Output of a DFT surrogate for materials that may not exist (not first-principles results)

Calculations on P63/mmc Os(10-11) on P21/c TaON(100) with ML-r2SCAN+rVV10 (remark: this method failed a lab check) yield an interface separation energy of 2.44 J/m2.

Calculations on orthorhombic V3B4 (001) deposited on cubic YB12 (100) with ML-r2SCAN+rVV10 (remark: this method failed a lab check) yield an interface separation energy of 5.40 J/m2.

Calculations on tetragonal BaTiO3 (110) deposited on rhombohedral MoS2 (0001), coincidence cell 2 with ML-r2SCAN+rVV10 (remark: this method failed a lab check) yield an interface separation energy of 0.35 J/m2.

With ML-r2SCAN+rVV10, we obtain for cubic HfPdSn (100) deposited on monoclinic Ga2O3 (100), coincidence cell 2 (remark: this method failed a lab check) an interface separation energy of 0.99 J/m2.

Calculations on R-3m Ba3P2O8(01-15) on R-3m NiBr2(0001) with ML-r2SCAN+rVV10 (remark: this method failed a lab check) yield an interface separation energy of 0.31 J/m2.

Calculations on rhombohedral Al2O3 (0001) deposited on rhombohedral KNdTe2 (10-14) with ML-r2SCAN+rVV10 (remark: this method failed a lab check) yield an interface separation energy of 1.04 J/m2.

Calculations on R-3c AlF3(10-14) on Cm AlGa3N4(010) [wurtzite (11-20)] with ML-r2SCAN+rVV10 (remark: this method failed a lab check) yield an interface separation energy of 1.47 J/m2.

Calculations on rhombohedral B6As (0001) deposited on cubic AlSb (110) with ML-r2SCAN+rVV10 (remark: this method failed a lab check) yield an interface separation energy of 2.00 J/m2.